Values estimated by a neural network for possibly hypothetical materials

When Na<sub>2</sub>Ag<sub>8</sub>Sn<sub>5</sub>Mg<sub>5</sub>S<sub>20</sub> (C2) is calculated with ML-r²SCAN+rVV10, the E<sub>coh</sub> is 3.6 eV atom⁻¹.